# Output of a DFT surrogate for known or invented materials

Compound	Symmetry	Functional	Static permittivity
AgAlS2	I-42d	ML-r²SCAN	7.6